# Properties predicted by machine learning (not calculations)

Calculations on the (11-2) surface of La2ZnO4 (C2/m) (from the bulk band edges) with ML-DFT (r2SCAN) yield an ionization potential of 5.21 eV.

Calculations on a (010)-oriented surface of monoclinic BaAg(SeO$_{3}$)$_{2}$ (#15) (from the bulk band edges) with ML-hybrid DFT (HSE06) yield an ionization potential of 6.78 eV.

Calculations on a (100)-oriented surface of monoclinic Ag$_{2}$CuNiF$_{6}$ (#14) (from the bulk band edges) with ML-r2SCAN+U yield an ionization potential of 6.46 eV.

Calculations on a (10$\bar{1}$)-oriented surface of monoclinic Rb$_{3}$DyP$_{2}$S$_{8}$ (#4) (from the bulk band edges) with ML-hybrid DFT (HSE06) (remark: 4f levels left out) yield an ionization potential of 5.18 eV.

Calculations on a (2$\bar{1}$$\bar{1}$2)-oriented surface of trigonal RbSnVBr$_{6}$ (#149) (from the bulk band edges) with ML-r2SCAN+U+rVV10 yield an ionization potential of 5.84 eV.

Calculations on a (0001)-oriented surface of rhombohedral Rb$_{3}$NaU$_{3}$S$_{8}$ (#166) (from the bulk band edges) with ML-r2SCAN+rVV10 yield an ionization potential of 2.07 eV.

With ML-r2SCAN+rVV10, we obtain for a (001)-oriented surface of tetragonal MgInAlS$_{4}$ (#82) (from the bulk band edges) an ionization potential of 7.18 eV.

With ML-DFT (r2SCAN), we obtain for a (010)-oriented surface of monoclinic Lu$_{2}$Zr$_{4}$O$_{11}$ (#8) (from the bulk band edges) an ionization potential of 6.31 eV.

Calculations on the (110) surface of Be2Fe2O5 (Ima2) (from the bulk band edges) with ML-r2SCAN+U yield an ionization potential of 6.05 eV.

Calculations on the (01-12) surface of Sr3NiNb2O9 (P-3m1) (from the bulk band edges) with ML-hybrid DFT (HSE06) yield an ionization potential of 6.28 eV.

Calculations on a (001)-oriented surface of triclinic Ca$_{3}$Nb$_{2}$O$_{8}$ (#2) (from the bulk band edges) with ML-DFT (r2SCAN) yield an ionization potential of 6.52 eV.

Calculations on a (312)-oriented surface of tetragonal Li$_{2}$TlAlTe$_{4}$ (#82) (from the bulk band edges) with ML-r2SCAN+rVV10 yield an ionization potential of 5.71 eV.

Calculations on the (100) surface of Rb2CaCeO4 (P2/m) (from the bulk band edges) with ML-DFT (r2SCAN) yield an ionization potential of 2.49 eV.

Calculations on the (100) surface of NiB4O7 (Cmcm) (from the bulk band edges) with ML-r2SCAN+U yield an ionization potential of 9.90 eV.

With ML-DFT (r2SCAN), we obtain for a (10$\bar{1}$)-oriented surface of monoclinic BaBiSe$_{3}$ (#14) (from the bulk band edges) an ionization potential of 4.52 eV.

With ML-DFT (r2SCAN), we obtain for the (001) surface of CaMgP2O7 (P-1) (from the bulk band edges) an ionization potential of 8.05 eV.